ML estimates for known or invented materials (not first-principles results)

ML-HSE06 hybrid DFT predicts that silicon on the hafnium site in Hf3ZrS8 in R-3m, no. 166 (remark: further charges may be stable) has a trap level Et − Ev (0/-) of 1.93 eV. ML-r2SCAN meta-GGA gives NbFe6Ag5 in Immm an ωp of 4.07 eV.